SrTe2 [Pa-3], (100) surface, from the bulk band edges by ML-r2SCAN+rVV10 → VBM depth below vacuum 5.21 eV
(001)-oriented GaRbSe2 surface [I-42d], from the bulk band edges by ML-DFT-r2SCAN → VBM depth below vacuum 5.31 eV
Y2O3 [Pbcn], (010) surface, from the bulk band edges by ML-DFT-HSE06 → VBM depth below vacuum 5.77 eV
(010)-oriented IrCaO4 surface [C2/c], from the bulk band edges by ML-DFT-HSE06 → VBM depth below vacuum 6.33 eV
(010)-oriented CrMnLaCaO6 surface [Pc], from the bulk band edges by ML-r2SCAN+U → VBM depth below vacuum 5.66 eV
(11-1)-oriented TlMgAs surface [P2_1/m], from the bulk band edges by ML-DFT-r2SCAN → VBM depth below vacuum 3.90 eV
LiNb2PS10 [C2/c], (100) surface, from the bulk band edges by ML-r2SCAN+rVV10 → VBM depth below vacuum 5.56 eV
(110)-oriented PtCu3CdRb3O6 surface [Pmn2_1], from the bulk band edges by ML-DFT-r2SCAN → VBM depth below vacuum 3.18 eV